These calculated values have been blurred a little, so none is exact

[approximate DFT-HSE06] polar orthorhombic hafnium oxide in Pca2₁, Lu_Hf (remark: the host may rearrange around Lu_Hf(+1)): E(+/0) - E_VBM = 0.61 eV